ML-r2SCAN+rVV10 gives a film of Pt(001) on Y2Si2O7(111) (remark: this method failed a lab check) a work of separation of 1.09 J/m².
ML-r2SCAN+rVV10 predicts that CuAu(101) on HfO2(100) (polar orthorhombic hafnia structure) (remark: this method failed a lab check) has a work of separation of 0.86 J/m².
ML-r2SCAN+rVV10 gives a film of Al(001) on Y2O3(110) (remark: this method failed a lab check) a work of separation of 1.26 J/m².
ML-r2SCAN+rVV10 predicts that Sb(0001) on Sr-ended SrZrO3(010) (orthorhombic perovskite structure) (remark: this method failed a lab check) has a work of separation of 0.35 J/m².
ML-r2SCAN+rVV10 gives a film of Cd(0001) on VB(101) (remark: this method failed a lab check) a work of separation of 1.97 J/m².
ML-r2SCAN+rVV10 gives a film of TiN(001) on O-terminated PtCoO2(0001) (remark: this method failed a lab check) a work of separation of 2.96 J/m².
ML-r2SCAN+rVV10 gives a film of Cu(111) on quartz-type SiO2(0001) (remark: this method failed a lab check) a work of separation of 0.32 J/m².
ML-r2SCAN+rVV10 predicts that a film of Cu(111) on polar orthorhombic hafnia-type ZrO2(100) (remark: this method failed a lab check) has a work of separation of 0.96 J/m².